Estimates, from a fitted model

ML-estimated tensile modulus [GPa]:
Fe2BaMn2N2 = 129
Ti0.81V0.19C = 470
Gd1 Ho2 Nb1 O7 = 195
Hf1 Mg1 N2 = 362
Al3 O7 Ta1 = 276
Nd0.9Sm0.1 = 43.0
Im-3m W0.02Mo0.98 = 331
Sc2AlO0.2N0.8 = 216
Zr0.33Nb0.67C = 468
Fe6 La4 O15 = 161
Pt3.1Rh2.9 = 288
rubidium tellurate = 37.8
Al1 N3 = 172
Ce1 O8 P8 Y3 = 116
Os1 Rh1 Sb1 = 184
Co4 La1 Sb12 = 145
Hf2.06Ni2Sn0.94 = 199
MnPtNi = 215
Yb2Cr2Si3 = 149
Fe7 Nb6 = 239
C3 Mo3 N2 Zr2 (Fm-3m) = 402
O1 Se1 Sn1 (P4/nmm) = 78
Ni1 Yb1 (Cmcm) = 71
P6_3/mmc Ta1.3Mn1.7 = 254